compound; symmetry; functional; frequency of the strongest IR mode [cm⁻¹]
Ni2P2Se3S3; P-1; ML-r²SCAN+rVV10 and r²SCAN; 550
KScAs2O7; #2; ML-r2SCAN; 814
Ba2TiTe4; #11; ML-r²SCAN+rVV10 and r²SCAN; 275
Y7Ag3Ge6S24; #4; ML-r2SCAN; 308
NaRhS2; Cmcm; ML-r²SCAN+rVV10 and r²SCAN; 283
KSbF6; F222; ML-r2SCAN; 606
Ba2ZnPuS5; #36; ML-r2SCAN; 174
NaCl2; #64; ML-PBEsol+U; 180
Cu5SiMoO12; #6; ML-r²SCAN+U and HSE06; 770
Zn3V2N5; Cmc21; ML-r²SCAN and HSE06; 620
CrO(AsO4); #62; ML-r²SCAN+U and HSE06; 790
CeYO3; #62; ML-r²SCAN+U and HSE06; 285